Estimates, from a fitted model

Columns: ML-estimated bandgap [eV]; ML-estimated volume per atom [Å³]; ML-estimated Debye temperature θ_D [K]; ML-estimated static relative permittivity; ML-estimated isotropic shear modulus [GPa]
KSe₄SiSm = 2.60, 28, 187, 11, 13.7
Cu₂EuNaS₄ = 0.99, 19.7, 250, 13, 21.0
Ba₃Fe₂H₂O₅ = 1.76, 14.7, 282, 16, 30.2
Sn₀.₂Ge₀.₈Se = 1.01, 24, 207, 32, 16.6
Na₀.₇₅Rb₂.₂₅SbSe₄ = 1.98, 34, 140, 9, 6.5
Ag₃Br₉Rh₂ = 1.61, 26, 131, 8, 8.6
CsBr₀.₉₂Cl₀.₀₈ = 7.02, 40, 146, 6.6, 8.3
PtS₁.₇Se₀.₃ = 0.86, 18.7, 240, 17, 34.6